These calculated values have been blurred a little, so none is exact

Task: estimate the approximate HSE06 result for a pair made of N on the B site and an interstitial H atom in hexagonal boron nitride (remark: the host may rearrange around N_B–H_i(-1)).
Answer: association energy (N_B[0] + H_i[−1] → (N_B–H_i)[−1], positive means attraction) 1.19 eV

Task: estimate the approximate HSE06 result for a pair made of Mg on the Zr site and Mg on the Zr site in monoclinic zirconium dioxide [#14].
Answer: association energy (Mg_Zr[−2] + Mg_Zr[−2] → (Mg_Zr–Mg_Zr)[−4], positive means attraction) -0.54 eV

Q: What does approximate HSE06 give for a pair made of N on the As site and S on the As site in zinc-blende gallium arsenide [#216] (remark: the host may rearrange around N_As–S_As(-1))?
A: The association energy (E_F at the CBM, positive means attraction) is 0.68 eV.

Task: estimate the approximate HSE06 result for Zr on Si's site next to interstitial O in alpha-quartz SiO2 [P3221].
Answer: association energy (Zr_Si[0] + O_i[+1] + h⁺ → (Zr_Si–O_i)[+2], positive means attraction) 1.94 eV

Q: What does approximate HSE06 give for a pair made of Sn on the Ga site and Ti on the Ga site in β-gallium(III) oxide?
A: The association energy (Fermi level at the host's own trapped hole's level, positive means attraction) is -0.13 eV.

Task: estimate the approximate HSE06 result for a pair made of a substitutional Au atom and a substitutional Te atom in diamond cubic silicon [#227].
Answer: association energy (Au_Si[−1] + Te_Si[+1] → (Au_Si–Te_Si)[0], positive means attraction) 1.57 eV

Q: What does approximate HSE06 give for Ge on Al's site next to Sc on Al's site in wurtzite AlN [P63mc]?
A: The association energy (Ge_Al[−1] + Sc_Al[0] → (Ge_Al–Sc_Al)[−1], positive means attraction) is 0.34 eV.

Task: estimate the approximate HSE06 result for Mg on Al's site next to Ti on Al's site in α-Al2O3 [R-3c].
Answer: association energy (neutral defects, positive means attraction) 4.41 eV

Task: estimate the approximate HSE06 result for a pair made of Cl on the C site and an interstitial F atom in 4H-silicon carbide.
Answer: association energy (E_F at midgap, positive means attraction) 2.19 eV